These calculated values have been blurred a little, so none is exact

Calculations on a N atom occupying an O lattice site paired with a Li interstitial in monoclinic hafnium dioxide with approximate HSE06 hybrid DFT (remark: some electrons of N_O–Li_i(-2) may be the host's own) yield an E$_{CBM}$ - E(0/2-) of -0.18 eV. Calculations on a native N interstitial paired with a native N interstitial in wurtzite gallium(III) nitride with approximate HSE06 hybrid DFT (remark: at or just beyond a band edge in HSE06) yield an E$_{CBM}$ - E(0/-) of -0.1 eV. Calculations on an O atom occupying a C lattice site paired with an O interstitial in 4H-carborundum with approximate HSE06 hybrid DFT yield an E$_{CBM}$ - E(2+/0) of 2.75 eV. With approximate HSE06 hybrid DFT, we obtain for C on O's site next to La on Al's site in alpha-Al2O3 in R-3c (remark: C_O–La_Al(+6) may not be converged; C_O–La_Al(+4) may not be converged; the host may rearrange around C_O–La_Al(+4); the host may rearrange around C_O–La_Al(+6)) an E$_{CBM}$ - E(6+/4+) of 7.08 eV.